# ML estimates (not calculations)

ML-r2SCAN predicts that Sc2PtCu2AuPu2 (space group P-4m2, tetragonal) has a lowest plasma frequency of 2.07 eV.
ML-r2SCAN predicts that Fe3Ir8Ge (space group P-62m) has a lowest plasma frequency of 2.05 eV.
ML-r2SCAN gives discandium carbide (space group R-3m, rhombohedral) a lowest plasma frequency of 1.45 eV.
ML-r2SCAN predicts that Pd5Ru5Pt2 (space group Cmmm) has a lowest plasma frequency of 4.02 eV.
ML-r2SCAN+rVV10 gives La2ZnSb (space group P-62c, hexagonal) a lowest plasma frequency of 1.20 eV.
ML-r2SCAN predicts that LaMgCuSi2 (space group I-4m2, tetragonal) has a lowest plasma frequency of 2.91 eV.
ML-r2SCAN predicts that Hf4Ti3Si5Sn (space group R-3m, rhombohedral) has a lowest plasma frequency of 2.10 eV.
ML-r2SCAN gives Ba15In6CoGe2 (space group I4/mcm) a lowest plasma frequency of 0.90 eV.
ML-r2SCAN gives Mg2TaNbS4 (space group P2/m, monoclinic) a lowest plasma frequency of 1.37 eV.
ML-r2SCAN gives MgMn4Bi2 (space group Cmmm) a lowest plasma frequency of 2.05 eV.
ML-r2SCAN predicts that Sr5La5Ga4Sn2 (space group P6_3mc, hexagonal) has a lowest plasma frequency of 0.91 eV.
ML-r2SCAN gives Pd7SnGa2 (space group I4/mmm, tetragonal) a lowest plasma frequency of 3.84 eV.
ML-r2SCAN gives Tb2Y6CoNi3Ge8 (space group P-4m2, tetragonal) a lowest plasma frequency of 1.21 eV.
ML-r2SCAN predicts that Os3CGa (space group P2_1/c, monoclinic) has a lowest plasma frequency of 2.19 eV.
ML-r2SCAN gives Zr2Sc2Ag (space group C2/c, monoclinic) a lowest plasma frequency of 1.78 eV.
ML-r2SCAN predicts that Mg3In6AgSn (space group Cm, monoclinic) has a lowest plasma frequency of 5.25 eV.
ML-r2SCAN predicts that YMgPt4Si2 (space group Amm2, orthorhombic) has a lowest plasma frequency of 3.26 eV.
ML-r2SCAN predicts that SrSc2In3 (space group P4/mmm, tetragonal) has a lowest plasma frequency of 2.02 eV.
ML-r2SCAN predicts that Mg4Rh2CuSb (space group P-3) has a lowest plasma frequency of 3.33 eV.
ML-r2SCAN predicts that PdPt4Sb2 (space group P4/mmm) has a lowest plasma frequency of 4.64 eV.
ML-r2SCAN gives Sc2CuGe2 (space group C2/m, monoclinic) a lowest plasma frequency of 2.36 eV.
ML-r2SCAN predicts that Cr5Rh6Si (space group Immm, orthorhombic) has a lowest plasma frequency of 2.05 eV.
ML-r2SCAN predicts that Zr5Rh4Pd (space group P4/mmm, tetragonal) has a lowest plasma frequency of 3.90 eV.
ML-r2SCAN gives MnIn2Ni21Bi2B12 (space group P4mm, tetragonal) a lowest plasma frequency of 1.64 eV.